These calculated values have been blurred a little, so none is exact.

What does approximate HSE06 hybrid DFT give for the interfacial segregation energy relative to bulk In<sub>0.25</sub>Ga<sub>0.75</sub>As of Bi in place of As at the interface of In0.25Ga0.75As on GaAs(001) (1.56×10¹⁴ per cm²)? about -0.01 eV.
For the Zr-Mg pair (Zr<sub>Al</sub>–Mg<sub>Al</sub>) in wurtzite AlN, the approximate PBE0 binding energy of the complex for (Mg<sub>Al</sub>–Zr<sub>Al</sub>)<sup>•</sup> formed from Mg<sub>Al</sub><sup>×</sup> + Zr<sub>Al</sub><sup>•</sup> (positive means attraction) is 0.20 eV.
What does approximate HSE06+SOC give for the segregation energy E<sub>seg</sub> from the bulk of the B-for-Ge substitution at plane 3, site 5 (2 Ge + 2 Si coordination) in wide sample 7 of the a-Ti<sub>0.50</sub>(Si,Ge)0.50-on-Si<sub>0.5</sub>Ge<sub>0.5</sub> contact? about -0.82 eV.
[approximate HSE06 hybrid DFT] The binding energy of the complex for neutral defects (positive means attraction) for Al on Hf's site next to interstitial H in HfO2 (Pca21) is 5.5 eV.
If approximate HSE06 hybrid DFT is used for the Ti-O pair (Ti<sub>Al</sub>–O<sub>N</sub>) in wurtzite AlN (P6<sub>3</sub>mc), the resulting binding energy of the complex for neutral defects (positive means attraction) is 1.71 eV.
The approximate HSE06 hybrid DFT functional places the metastable charge-state transition level (+5/+4) referenced to the VBM for the H-N pair (H<sub>i</sub>–N<sub>O</sub>) in InGaZnO<sub>4</sub> (P2/m, an ordered alloy) (remark: N_O–H_i(+5) may not be converged) at about 0.97 eV.
